# Neural-network predictions for possibly hypothetical materials

When Ca5SrGe4 (space group I4/mcm) is calculated with ML-r²SCAN, the cohesive energy per atom is 3.43 eV atom⁻¹. We ran ML-r²SCAN+rVV10 on Tl₂SnP₂S₆ (space group P3̄m1) and found that its cohesive energy per atom is 3.49 eV atom⁻¹. We ran ML-r²SCAN on ordered Ba₀.₂Ca₀.₈Au (space group P4/mmm) and found that its cohesive energy per atom is 3.56 eV atom⁻¹. We ran ML-r²SCAN on SrLa6Rh (space group C2/c) and found that its cohesive energy per atom is 4.03 eV atom⁻¹. When K₃ZnF₅ (space group P4/mbm) is calculated with ML-r²SCAN, the cohesive energy per atom is 3.79 eV atom⁻¹. We ran ML-r²SCAN on La₂NiAlO₄ (space group Amm2) and found that its cohesive energy per atom is 6.37 eV atom⁻¹. When Gd₂LaZn₂Si₃O₁₁N (space group I4̄) is calculated with ML-r²SCAN, the cohesive energy per atom is 6.22 eV atom⁻¹. When ScHfOsIr (space group F4̄3m) is calculated with ML-r²SCAN, the cohesive energy per atom is 7.35 eV atom⁻¹. When Na₃In₃WO₆(AsO₄)₂ (space group P321) is calculated with ML-r²SCAN, the cohesive energy per atom is 4.66 eV atom⁻¹. We ran ML-r²SCAN+rVV10 on BaSrZrPtO₆ (space group P1) and found that its cohesive energy per atom is 6.09 eV atom⁻¹. We ran ML-r²SCAN+rVV10 on SbTe₂ (space group C2/m) and found that its cohesive energy per atom is 2.64 eV atom⁻¹. We ran ML-r²SCAN+rVV10 on CsTl₄Cl₅ (space group Immm) and found that its cohesive energy per atom is 3.07 eV atom⁻¹. We ran ML-r²SCAN on Ba₃AlSnO₄ (space group Cmcm) and found that its cohesive energy per atom is 5.32 eV atom⁻¹. We ran ML-r²SCAN on NbZn₂Hg₆ (space group Immm) and found that its cohesive energy per atom is 1.67 eV atom⁻¹. When Ca₂Zn₃Sn₅ (space group Cmc2₁) is calculated with ML-r²SCAN, the cohesive energy per atom is 2.74 eV atom⁻¹. When Mg₃PtPd₄ (space group P4/mmm) is calculated with ML-r²SCAN, the cohesive energy per atom is 4.01 eV atom⁻¹. We ran ML-r²SCAN+rVV10 on C14H18N2S6 (space group P-1) and found that its cohesive energy per atom is 4.49 eV atom⁻¹. We ran ML-r²SCAN on YTiPtAg (space group F4̄3m) and found that its cohesive energy per atom is 4.86 eV atom⁻¹. We ran ML-r²SCAN on Al₃Ga₂Ge₄ (space group P3̄m1) and found that its cohesive energy per atom is 3.49 eV atom⁻¹. We ran ML-r²SCAN on TiCoN (space group P4/mmm) and found that its cohesive energy per atom is 5.82 eV atom⁻¹. When Y3Al4Zn9Pt2 (space group P-6m2) is calculated with ML-r²SCAN, the cohesive energy per atom is 3.38 eV atom⁻¹. We ran ML-r²SCAN on La₃Pt₄Zn₄ (space group Immm) and found that its cohesive energy per atom is 4.60 eV atom⁻¹. When Tl6AgTe3O4F13 (space group R-3) is calculated with ML-r²SCAN+rVV10, the cohesive energy per atom is 3.62 eV atom⁻¹. We ran ML-r²SCAN+rVV10 on BeGa₂Te₂ (space group R3̄m) and found that its cohesive energy per atom is 3.14 eV atom⁻¹.